# Output of a DFT surrogate for known or invented materials

compound & symmetry & case & functional & v_median of heat-carrying phonons [km s⁻¹] \\
\hline
NaCaAlF₆ & P3̄1c, no. 163 & for T = 300 K & ML-r2SCAN & 2.83 \\
Dy2Mo3WO15 & P21/c & at 300 K & ML-r2SCAN & 2.04 \\
SrCa2Te3 & Immm & at 300 K & ML-r²SCAN+rVV10 & 1.91 \\
Ni₂PO₄ & P1̄, no. 2 & for T = 300 K & ML-r2SCAN & 3.20 \\